Estimates, from a fitted model

# ML-estimated band-gap energy [eV]
BiI0.2F0.8 0.59
Cs0.1K0.9I 5.83
zinc phosphide (ZnP) 1.25
K2Mg(GeSe3)2 2.16
aluminum indium phosphide (Al0.53In0.47P) 2.32
neodymium lanthanum oxide (Nd1.8La0.2O3) 4.94
Hg6PS5Cl 2.07
rubidium erbium lithium telluride (RbEr2Li3Te5) 1.64
Sr2Co0.96Mg0.04WO6 2.42
cesium manganese oxide (CsMnO10) 1.75
K2InAgAu2Se6 1.54
CsTe2Se6 1.33
Sn2SbS1.9I3Se0.1 1.60
Cs2NbH5O6 4.38
Ba2InSbS5 2.46
samarium erbium praseodymium oxide (Sm2.5Er2.5Pr3O12) 4.67
potassium calcium tungsten oxide (K2CaW2O8) 4.71
Cu2.06Rb0.01Zn1.06Sn0.86Si0.1Se4 1.12
BeZn5Cd3Te5Se4 2.08
intermetallic CsPd 1.75
aluminum gallium arsenide (Al0.45Ga0.55As) 1.98
KCeH2Tl2SO9 2.98
Ba4F5Li3O9Si3 7.04
ytterbium tantalum tungsten oxide (YbTaWO7) 3.56
sodium indium tin selenide (Na2In2SnSe6) 2.20
indium gallium phosphide (In0.8Ga0.2P) 1.62
aluminum gallium phosphide (Al0.3Ga0.7P) 2.35
potassium terbium telluride (KTbTe2) 2.23
K1.75Na0.25ZnS2O8 6.60
Gd2Zn2Se2O3 2.80
LaTa0.9N0.1O4 4.20
LiMgP0.5V0.5O4 3.60